Task: estimate the ML-DFT-r2SCAN result for Ni4NaH7 in I4/mmm.
Answer: absorption of a small sphere in water (400 to 700 nm) 29 μm²/μm³

Task: estimate the ML-DFT-r2SCAN result for Sn2CaNi4Y in R-3m.
Answer: least unscreened plasma energy over polarisations 3.5 eV

Q: What does ML-DFT-r2SCAN give for BTiO in P4/mmm?
A: The cohesive energy is 6.4 eV/atom.

Q: What does ML-DFT-r2SCAN give for Er2Sc6Mn15P5Rh4 in Fmmm?
A: The width of hyperbolic range is 0.00 eV.

Q: What does ML-DFT-r2SCAN give for Al4AgNiSr2 in Amm2?
A: The lowest plasmon is 12 eV.

Q: What does ML-DFT-r2SCAN give for Sc2Pd2Al3Si in Cm?
A: The states at Fermi level with spin-orbit coupling is 0.26 per eV per atom.

Q: What does ML-r²SCAN+rVV10 with HSE06 band edges give for Ba3SiO5 (001) [I4/mcm]/La3TaO7 (100) [Cmcm]?
A: The conduction offset (film less substrate) is 1.0 eV.

Task: estimate the ML-DFT-r2SCAN result for Sn3Ga15In19MnEr in R-3m (remark: 4f moments left out).
Answer: size of the spin polarisation at Fermi level 2 %